compound & theory & remark & separation work [J m⁻²] \\
\hline
bilayer Zr2AsTe2 & ML-r2SCAN+rVV10 & this method failed a lab check & 0.359 \\
BL Pt$_2$TlS$_3$ & ML-r2SCAN+rVV10 & this method failed a lab check & 0.486 \\